ML-hybrid DFT (HSE06) gives LuAuTeO6 (C2) a predicted band gap Eg of 3.1 eV. ML-DFT (r2SCAN) predicts that Li₄O₆SbSc (C2, no. 5) has an E_form of -2.4 eV atom⁻¹.